Properties predicted by machine learning for real and hypothetical materials:

R-3c IrF3(01-12) on R-3m CdCN2(01-12) by ML-r2SCAN+rVV10 (remark: this method failed a lab check) -> ideal work of separation 1.44 J m-2
P63/mmc Zn(0001) on P-1 HfZrO4(110) [baddeleyite (110)] by ML-r2SCAN+rVV10 (remark: this method failed a lab check) -> ideal work of separation 0.85 J m-2
Pm-3m NiAl(110)/Pbcn CaB2O4(001) interface by ML-r2SCAN+rVV10 (remark: this method failed a lab check) -> ideal work of separation 0.54 J m-2
P4/mmm MnIr(101)/P63/mmc WS2(0001) interface by ML-r2SCAN+rVV10 (remark: this method failed a lab check) -> ideal work of separation 1.16 J m-2
I-42d CuAlTe2(001)/Fm-3m RbBr(100) interface by ML-r2SCAN+rVV10 (remark: this method failed a lab check) -> ideal work of separation 0.12 J m-2
P3121 Se(10-10) on P-3m1 Sm2O2S(01-11) by ML-r2SCAN+rVV10 (remark: this method failed a lab check) -> ideal work of separation 0.39 J m-2
Fm-3m MnS(100) on Fm-3m SrS(100) by ML-r2SCAN+rVV10 (remark: this method failed a lab check) -> ideal work of separation 0.67 J m-2
Fm-3m Mg2Sn(110)/P4mm BaTiO3(100) interface by ML-r2SCAN+rVV10 (remark: this method failed a lab check) -> ideal work of separation 1.31 J m-2
C2/c PrNbO4(22-1)/I-4 Cu2ZnSnS4(100) interface by ML-r2SCAN+rVV10 (remark: this method failed a lab check) -> ideal work of separation 0.86 J m-2
Fm-3m Ag(110)/Fm-3m Cs2SnCl6(110) interface by ML-r2SCAN+rVV10 (remark: this method failed a lab check) -> ideal work of separation 0.51 J m-2
Pnma Ca2SiO4(010)/Pm-3m RuAl(110) interface by ML-r2SCAN+rVV10 (remark: this method failed a lab check) -> ideal work of separation 1.37 J m-2
P21/m V2O5(001) on P-3m1 CaZn2P2(0001) by ML-r2SCAN+rVV10 (remark: this method failed a lab check) -> ideal work of separation 0.65 J m-2
I4/mmm Bi2O2Se(112)/P42/ncm AuI(001) interface, fit 2 by ML-r2SCAN+rVV10 (remark: this method failed a lab check) -> ideal work of separation 0.27 J m-2
I4/mcm Zr2Si(001)/P63/mmc MoSe2(0001) interface, fit 2 by ML-r2SCAN+rVV10 (remark: this method failed a lab check) -> ideal work of separation 1.65 J m-2
Pm-3m ZrRh3(110) on P42/mnm ZnF2(101), fit 2 by ML-r2SCAN+rVV10 (remark: this method failed a lab check) -> ideal work of separation 1.57 J m-2
Pnnm Ti2Se(010)/Ia-3 Gd2O3(110) interface by ML-r2SCAN+rVV10 (remark: this method failed a lab check) -> ideal work of separation 1.80 J m-2
Pnma SrRuO3(010) on C2/m Ga2O3(100) by ML-r2SCAN+rVV10 (remark: this method failed a lab check) -> ideal work of separation 2.11 J m-2
C2/c Ta2O5(100)/P21/m TiS3(001) interface by ML-r2SCAN+rVV10 (remark: this method failed a lab check) -> ideal work of separation 0.34 J m-2
Fd-3m LaRu2(110)/F-43m BeS(110) interface by ML-r2SCAN+rVV10 (remark: this method failed a lab check) -> ideal work of separation 1.58 J m-2
Pm-3m CsCl(110)/I41/amd BaCu2O2(001) interface by ML-r2SCAN+rVV10 (remark: this method failed a lab check) -> ideal work of separation 0.58 J m-2
Fm-3m VH2(110) on Fm-3m Be2C(111) by ML-r2SCAN+rVV10 (remark: this method failed a lab check) -> ideal work of separation 1.54 J m-2
Fm-3m Ar(110)/C2/m In2Ge2O7(010) interface by ML-r2SCAN+rVV10 (remark: this method failed a lab check) -> ideal work of separation 0.19 J m-2
P4/mmm FePd(100)/Pm-3m ThRh3(100) interface, fit 3 by ML-r2SCAN+rVV10 (remark: this method failed a lab check) -> ideal work of separation 4.76 J m-2
Fm-3m Al(100) on Fm-3m Rb2PbCl6(100) by ML-r2SCAN+rVV10 (remark: this method failed a lab check) -> ideal work of separation 0.64 J m-2
Im-3m Li(110) on P213 FeSi(100) by ML-r2SCAN+rVV10 (remark: this method failed a lab check) -> ideal work of separation 2.31 J m-2
P4/nmm LaOF(001) on P6/mmm LaGa2(0001) by ML-r2SCAN+rVV10 (remark: this method failed a lab check) -> ideal work of separation 1.57 J m-2
P63mc AlN(10-10)/P42/mnm GeO2(100) interface, fit 2 by ML-r2SCAN+rVV10 (remark: this method failed a lab check) -> ideal work of separation 1.52 J m-2
Im-3m Ta(110)/P63/mmc Nb2AlC(0001) interface by ML-r2SCAN+rVV10 (remark: this method failed a lab check) -> ideal work of separation 5.25 J m-2
Fm-3m GdSb(100)/Pm-3m CsAu(110) interface by ML-r2SCAN+rVV10 (remark: this method failed a lab check) -> ideal work of separation 0.66 J m-2
Pna21 ZnCl2(100)/P-3m1 Tm2O2S(0001) interface by ML-r2SCAN+rVV10 (remark: this method failed a lab check) -> ideal work of separation 0.73 J m-2
P21/c MoO2(10-1) on Pnma Sn2S3(101) by ML-r2SCAN+rVV10 (remark: this method failed a lab check) -> ideal work of separation 0.34 J m-2
Pa-3 PdSb2(110)/R3c LiTaO3(11-20) interface by ML-r2SCAN+rVV10 (remark: this method failed a lab check) -> ideal work of separation 0.64 J m-2